# Output of a DFT surrogate for possibly hypothetical materials

## non-crystalline Al–Hf–O–N (35 at.% Al, 6.2 at.% Hf, 47.1 at.% O and 11.8 at.% N)
ML-r²SCAN results
remark: a learned potential made the glass
static dielectric constant: 10.7

## Ca6Ga2Ru9Se (R-3m)
ML-r²SCAN results
bulk modulus: 113 GPa

## ScAu on GaSb(001)
ML-r²SCAN results
interface energy: 0.24 J/m²

## Ir(001) on top of LaInO₃(001)
ML-r²SCAN+rVV10 results
remark: this method failed a lab check
work of separation: 2.36 J/m²

## Ag3CuCl4 (I-42m), interstitial Cl
ML-DD-RSH-CAM results
remark: further charges may be stable
transition level above valence band (0/-1): 1.89 eV

## non-crystalline GeSbTeSe (atomic ratio Ge:Sb:Te:Se = 12:10:18:60)
ML-r²SCAN+rVV10 results
remark: a learned potential made the glass
formation energy: -0.09 eV/atom

## NbH2 on ZnO(000-1)
ML-r²SCAN with HSE06 band edges results
remark: this method failed a lab check
electron barrier: 0.26 eV

## orthorhombic Zn₂TeO₃F₄ (P222₁, orthorhombic), T/K = 300
ML-r²SCAN results
isotopically pure lattice thermal conductivity: 2.93 W/(m K)

## monoclinic CaYVCr₃TcO₁₁ (P2₁, monoclinic)
ML-r²SCAN+U results
mean electron mass: 7.1 m_e

## Zn0.625Mg0.375Se0.3125Te0.6875/Hg0.3125Zn0.6875Se0.375Te0.625 on CdSe0.5Te0.5(001)
ML-HSE06+SOC results
remark: this method failed a lab check
electron barrier from the first layer into the second: -0.78 eV

## double perovskite La₂MgGeO₆, Al_Mg, at the chemical potential limit most favorable to the defect
ML-r²SCAN with HSE06 band edges results
remark: further charges may be stable
formation energy with Fermi level in mid gap: 0.06 eV

## tetragonal FeNi₆Ag (P4/mmm, tetragonal), (100) slab
ML-r²SCAN results
work function: 4.50 eV

## orthorhombic Ca₅Al₆O₁₄ (Cmc2₁, orthorhombic), Oᵢ, at the chemical potential limit most favorable to the defect
ML-r²SCAN with HSE06 band edges results
remark: further charges may be stable
formation energy with Fermi level in mid gap: 1.71 eV

## a-ZrO₂ with a TiV overlayer, with 7 O/nm² at the interface
ML-r²SCAN results
remark: a learned potential made the glass; this method failed a lab check
effective work function: 3.71 eV

## orthorhombic Pd₄PbSb₃ (Imm2, orthorhombic)
ML-r²SCAN results
estimated band gap: 0.00 eV

## W(100) (Im3̄m) covered by cubic HfRu(110)
ML-r²SCAN+rVV10 results
remark: this method failed a lab check
work of separation: 5.02 J/m²

## SrMnS2 (Cmcm)
ML-r²SCAN results
mean electron mass: 0.83 m_e

## trigonal Te₂H₃Pd₂Rh (P3m1, trigonal)
ML-GGA-PBEsol results
shear modulus: 22.6 GPa

## cubic Mg₅Al₂Sb₆ (Pa3̄, cubic), (100) slab
ML-r²SCAN+rVV10 results
surface energy: 0.61 J/m2

## rhombohedral Bi₂Sn₃Se₆ (R3̄m, rhombohedral)
ML-r²SCAN results
electronic permittivity by r2SCAN: 24.4

## trigonal Bi₃Sr₂S (P3̄m1, trigonal)
ML-HSE06 with spin-orbit coupling results
estimated band gap: 0.00 eV

## orthorhombic Li₃Hf₂Br₉ (Cmc2₁, orthorhombic)
ML-r²SCAN+U+rVV10 results
mean electron mass: 3.6 m_e

## hexagonal NiSb(101̄0)/orthorhombic ZnAs(100) stack
ML-r²SCAN+rVV10 with HSE06 band edges results
remark: this method failed a lab check
electron barrier: 0.82 eV

## orthorhombic Mg₂TaO₄ (Pnnm, orthorhombic), neutral v_Mg, magnesium-rich environment
ML-r²SCAN results
defect formation energy: 1.26 eV